These calculated values have been blurred a little, so none is exact.

Entry for the N–Ti complex (N$_{O}$–Ti$_{Hf}$) in o-hafnium oxide (Pca2$_1$): approximate PBE0 E$_{bind}$ (N$_{O}^{-1}$ + Ti$_{Hf}^{-1}$ -> (N$_{O}$–Ti$_{Hf}$)$^{-2}$, energy released on pairing) = about -0.3 eV.
Property: E$_{bind}$ (Mg$_{Zn}^{0}$ + Zn$_{i}^{+2}$ -> (Mg$_{Zn}$–Zn$_{i}$)$^{+2}$, energy released on pairing); system: Mg on Zn's site next to interstitial Zn in wurtzite ZnO (P63mc) (remark: Mg_Zn–Zn_i(+2) has rearranged away from the named sites); approximate PBE0 value: about 0.60 eV.
For the H–N complex (H$_{i}$–N$_{i}$) in wurtzite aluminum nitride, the E$_{bind}$ (H$_{i}^{-1}$ + N$_{i}^{-1}$ -> (H$_{i}$–N$_{i}$)$^{-2}$, energy released on pairing) expected from approximate r2SCAN meta-GGA is about 0.1 eV.
Note on the Al–H complex (Al$_{Si}$–H$_{i}$) in 4H-silicon carbide (P6$_3$mc): E$_{bind}$ (Al$_{Si}^{-1}$ + H$_{i}^{-1}$ -> (Al$_{Si}$–H$_{i}$)$^{-2}$, energy released on pairing) with approximate HSE06 hybrid DFT is -0.74 eV.
For the N–N complex (N$_{O}$–N$_{O}$) in cuprite (cuprous oxide), we find the approximate HSE06 hybrid DFT E$_{bind}$ (Fermi level at the valence band maximum, energy released on pairing) to be 0.07 eV.
For the vacancy–H complex (V$_{Si}$–H$_{i}$) in zircon-type ZrSiO$_4$ (remark: the host may rearrange around v_Si–H_i(+1); v_Si(0) can rearrange into a lower defect; the host may rearrange around v_Si(0); v_Si can rearrange into a lower defect), the E$_{bind}$ (V$_{Si}^{0}$ + H$_{i}^{+1}$ -> (V$_{Si}$–H$_{i}$)$^{+1}$, energy released on pairing) at the approximate PBE0 level of theory is 2.35 eV.
